Estimates from a network trained on simulations for possibly hypothetical materials (not simulated directly).

compound	symmetry	functional	lattice vibrational free energy at 50 K [meV/atom]
Ca2MgSbAs	Cmc2_1	ML-r²SCAN+rVV10	29.3
CaCo2O4	Fd-3m	ML-r²SCAN	78.1
Na3CaB5O10	P-1	ML-r²SCAN	103.3
Cu3Rh8SnS16	R3m	ML-r²SCAN	44.1
YInN2	Pmma	ML-r²SCAN	57.1
La2NiO4	I4/mmm	ML-r²SCAN+U	49.9
RaCaCo2F8	P-1	ML-r²SCAN+U	43.1
Ba2CaNbMn2F14	C2/c	ML-r²SCAN+U	44.7
CsSbBrF3	P-1	ML-r²SCAN	31.4
Ni(CH4N2S)2(SCN)2	P-1	ML-r²SCAN+rVV10	177.0
Gd2Th2UO10	R-3m	ML-r²SCAN	57.3
Al2FeSbO7	Imma	ML-r²SCAN	80.3
NaLiHg2S2	P4/nmm	ML-r²SCAN	28.2
TlClSe	Pnma	ML-r²SCAN	15.4
KGd(CO3)2	P-1	ML-r²SCAN	97.7
MgP2	Cmc2_1	ML-r²SCAN	48.1
K4Cu2SbP	Amm2	ML-r²SCAN+rVV10	22.2
Ca2Cu2Ga	C2/c	ML-r²SCAN	24.9
Cu4HfO4	P-1	ML-r²SCAN	51.4
Ga3AgAs2SeO	P-3m1	ML-r²SCAN	34.2
K4MnNb2Te8	P-1	ML-r²SCAN+rVV10	18.3
Ra3IrS5	Immm	ML-r²SCAN	27.2
Y10Mn13C18	I-43m	ML-r²SCAN	68.1
Ba4NbBiIr2O12	P-1	ML-r²SCAN	50.8
Ni2MnPdO6	R3	ML-r²SCAN+U	71.7
LaMg2Cd2Sb2P3	P-4m2	ML-r²SCAN	30.0
RaCaNbN3	P3m1	ML-r²SCAN	56.2
Nb5CoNi2Pd2	P4/m	ML-r²SCAN	30.6
B2MoO6	Ibam	ML-r²SCAN	105.2
AgPbCr4Se8	F-43m	ML-r²SCAN	28.3
Ti2Cd3P2O11	P2_1	ML-r²SCAN	76.8
BaB5O7Cl3	Cmc2_1	ML-r²SCAN	107.1